A machine-learned model estimated all of the following values to approximate the stated functional; they are not calculations or measurements. Some random noise has been added.

For interstitial Zn placed at the Pd2Ge-on-Si(111) interface (remark: an idealized interface), the segregation energy (negative when the best interface site is more stable than a site inside the semiconductor) expected from ML-DFT (r2SCAN) is -2.21 eV.
Method: ML-DFT (r2SCAN); property: best-site segregation energy (interface minus semiconductor interior); structure: the Zn interstitial placed at the RhGa-on-Si(111) interface (remark: an idealized interface); value: -2.5 eV.
Method: ML-DFT (r2SCAN); property: best-site segregation energy; structure: one vanadium atom in an interstitial position where Cd (hcp) meets Si(111) (remark: an idealized interface); value: -0.6 eV.
The entry for the H-Pd pair (H_Si–Pd_Si) in zincblende Si0.5Ge0.5 (long-range-ordered alloy) records the ML-hybrid DFT (HSE06) binding energy (positive if they attract) (between neutral defects) as about 1.6 eV.
When a film of Ta(110) on β-YF3-type YF3(111) with O at a dose of 1.2e15 cm^-2 at the interface (remark: not checked against measurements) is treated with ML-DFT (r2SCAN), the relaxed adhesion energy (work per area to split the interface, minimized over which surface keeps the impurity) is about 0.6 J/m².
